Estimates, from a fitted model

Columns: ML-estimated formation enthalpy per atom [eV/atom]; ML-estimated mean atomic volume [Å³]
Rb4U3Se14: -1.14, 31
U2GeH4O10: -2.24, 12.8
PaTlF6: -3.41, 17.0
NpRb4O5: -2.33, 20
UNiHg3TeO10: -1.47, 13.7
Cs2USe4: -1.42, 36
At2O: -0.21, 27
PoClI: -0.41, 35
LaUO3: -3.66, 15.4
NaSrThScO5: -3.44, 14.5
PuCo5 (space group P6/mmm): -0.10, 13.6
ErPo: -1.29, 30
ThGe2: -0.62, 23
UO(P2O7): -2.75, 14.7
Cs4O5Pu: -2.18, 24
PaF4: -4.04, 14.2